Estimates from a network trained on simulations for real and hypothetical materials

[ML-r2SCAN+rVV10 with HSE06 band edges] 1L-MoSSe (S side down) contacted by tin(101) (remark: this method failed a lab check): electron barrier = 0.38 eV